Surrogate-model predictions

Compound & Method & Remark & Result \\
\hline
KTaO$_3$ (110) with a Ti (0001) overlayer & estimated r2SCAN+rVV10 & this method failed a lab check: a work of adhesion's change between two substrates & work of interfacial separation per unit area 2.38 J m⁻² \\
AgGaTe$_2$ (110) with a BaAg$_5$ (11$\bar{2}$1) overlayer & estimated r2SCAN+rVV10 & this method failed a lab check: work of separation & interface separation energy 1.01 J m⁻² \\
TiN(001) on Mo2C(110) (ζ-Fe2N structure) & estimated r2SCAN+rVV10 & this method has passed no lab check, and failed one on pairs that react & work of interfacial separation per unit area 2.98 J m⁻² \\
Pm-3m ThTe(110) on P-4m2 InGaP2(100) [zincblende (110)] & estimated r2SCAN+rVV10 & this method failed a lab check: work of separation & interface separation energy 1.67 J m⁻² \\